# Machine-learning estimates for real and hypothetical materials (not simulated directly)

We ran ML-r2SCAN with spin–orbit coupling on trigonal Ba₂GdTaO₆ (barium gadolinium tantalum oxide) (space group No. 149) and found that its conduction spin splitting coefficient α is 0.1048 eV Å.
We ran ML-r2SCAN on tetragonal Nb₈NiBi₂Pd (space group No. 111) and found that its Poisson ratio is 0.330.